Within ML-r²SCAN, monoclinic NaP10O18 in No. 14 is found to have an electron effective mass of 14 m_e.
Within ML-r2SCAN+U, orthorhombic sodium manganese phosphate (NaMnPO4) in No. 62 is found to have an electron effective mass of 0.5 m_e.
Within ML-r2SCAN+rVV10, cubic Cs2NaBiBr6 in No. 225 is found to have an electron effective mass of 0.5 m_e.
Within ML-r²SCAN, LaNb3O9 in P21/m is found to have an electron effective mass of 1.1 m_e.
tetragonal samarium tantalate (SmTaO4) in No. 88 was studied in ML-r²SCAN, where its electron effective mass equals 2.6 m_e.
Within ML-r2SCAN+rVV10, Cs3PaS4 in Cmmm is found to have an electron effective mass of 6 m_e.
Within ML-r2SCAN+rVV10, trigonal InAlTeO6 in No. 149 is found to have an electron effective mass of 0.3 m_e.
Within ML-r2SCAN+rVV10, rhombohedral Tl2SrO2 in No. 166 is found to have an electron effective mass of 0.4 m_e.
Within ML-r²SCAN, triclinic BaGa2SiTe6 in No. 1 is found to have an electron effective mass of 0.6 m_e.
Within ML-r²SCAN, monoclinic Na2MgSi2Te6 in No. 9 is found to have an electron effective mass of 0.9 m_e.
Within ML-r2SCAN+rVV10, Eu9Bi4As6S18O6 in C2 is found to have an electron effective mass of 1.1 m_e.
Within ML-r2SCAN+rVV10, C15H17AgN2O2S in P-1 is found to have an electron effective mass of 6 m_e.